Surrogate-model predictions

Sb interstitial [+1] in SnO (tetragonal) was studied in surrogate r2SCAN, where its energy barrier for diffusion (excluding formation) equals 0.75 eV. F_O–V_O pair in charge state +3 in SrTiO3 (tetragonal) was studied in surrogate r2SCAN, where its migration enthalpy equals 0.88 eV. Within ML-predicted r2SCAN, interstitial gold diffusion in BeO [P63mc] (wurtzite, charge -1) is found to have a migration barrier of 1.15 eV. Diffusing S interstitials with charge 0 in ZnTe (zinc-blende) was studied in surrogate r2SCAN, where its kinetic barrier to long-range diffusion equals 0.55 eV. Phosphorus migration by the interstitial mechanism in GeO2 [P3121] (α-quartz, charge +1) was studied in ML-predicted r2SCAN, where its kinetic barrier to long-range diffusion equals 1.37 eV. Within ML-predicted r2SCAN, Sb atom at an interstitial site [-1] in SnO2 (rutile) is found to have a migration barrier of 0.73 eV. I migration by the vacancy mechanism in SiC [P63mc] (4H, on Si's site, paired with a vacancy of Si, charge +2) was studied in ML-r2SCAN, where its activation energy for migration equals 5.54 eV. Within ML-predicted r2SCAN, Cd on Y moving with a neighbouring V_Y with charge -4 in Y2O3 [Ia-3] (bixbyite) is found to have a migration barrier of 2.38 eV. Within ML-predicted HSE06, As hopping via vacancies in MgO [Fm-3m] (rock-salt, on O's site, paired with a vacancy of O, charge +1) is found to have a diffusion barrier of 3.19 eV. Within ML-predicted r2SCAN, Li(Al) diffusing via V(Al) in charge state -5 in θ-Al2O3 is found to have an activation energy for migration of 2.24 eV. Nitrogen migration by the interstitial mechanism in AlAs [F-43m] (zinc-blende, charge -2) was studied in estimated HSE06, where its migration barrier equals 1.62 eV. Within surrogate r2SCAN, the -1 state of the H interstitial in wurtzite ZnO is found to have a rate-limiting migration barrier of 1.05 eV. The interstitial Si atom in charge state 0 in InGaAs2 [P-4m2] (ordered zinc-blende) was studied in ML-r2SCAN, where its migration barrier equals 0.64 eV. Within ML-predicted r2SCAN, the interstitial Au atom [-1] in CaF2 [Fm-3m] (fluorite-type) is found to have an energy barrier for diffusion (excluding formation) of 1.12 eV. Pt_i [0] in InP (zinc-blende) was studied in ML-r2SCAN, where its migration barrier equals 0.79 eV. Within surrogate HSE06, diffusing Hf interstitials, q = +2 in GaSb (zinc-blende) is found to have a migration barrier of 1.69 eV. Within ML-r2SCAN, Sb_i carrying total charge +3 in Si3N4 (β-phase) is found to have a kinetic barrier to long-range diffusion of 0.34 eV. Within ML-predicted HSE06, Ga-site Li with an adjacent Ga vacancy, q = -5 in GaP (zinc-blende) is found to have an activation energy for migration of 1.88 eV. The +1 state of Au atom at an interstitial site in zinc-blende CdTe was studied in ML-r2SCAN, where its migration barrier equals 0.48 eV. Ge_int, q = -2 in Sc2O3 [Ia-3] (bixbyite) was studied in ML-estimated HSE06, where its kinetic barrier to long-range diffusion equals 1.62 eV. Within ML-r2SCAN, migration of interstitial phosphorus in In2O3 [Ia-3] (bixbyite, charge +1) is found to have a diffusion barrier of 1.64 eV. The interstitial Ag atom [0] in monoclinic HfO2 was studied in ML-estimated r2SCAN, where its hopping barrier for long-range diffusion equals 2.07 eV.